## monoclinic NbGa3Ag4O16 (P2_1), at T = 300 K
ML-DFT-r2SCAN results
phonon thermal conductivity of the isotopically pure crystal: 7.2 W/m-K

## HgZnSe2 (Pna21), temperature: 300
ML-DFT-r2SCAN results
Tr(κL)/3 of the isotopically pure material at 300 K (BTE, r2SCAN functional): 0.80 W/m-K

## tetragonal Al2SiTe (I-42d), temperature: 300
ML-DFT-r2SCAN results
Tr(κL)/3 of the isotopically pure material at 300 K (BTE, r2SCAN functional): 17.6 W/m-K

## tetragonal AcLu7Sn4S20 (I-42d), at T = 300 K
ML-DFT-r2SCAN results
phonon thermal conductivity of the isotopically pure crystal: 0.97 W/m-K

## orthorhombic Bi4Se3O3 (Pmc2_1), at T = 300 K
ML-r2SCAN+rVV10 results
phonon thermal conductivity of the isotopically pure crystal: 1.07 W/m-K

## C4H4Li2O6 (P21/c), at 300 K
ML-DFT-r2SCAN results
phonon thermal conductivity of the isotopically pure crystal: 2.65 W/m-K

## tetragonal ordered Cs0.5Rb0.5Pb (I4_1/acd), temperature: 300
ML-r2SCAN+rVV10 results
Tr(κL)/3 of the isotopically pure material at 300 K (BTE, r2SCAN functional): 0.253 W/m-K

## rhombohedral AgScS2 (R3), at T = 300 K
ML-DFT-r2SCAN results
phonon thermal conductivity of the isotopically pure crystal: 1.02 W/m-K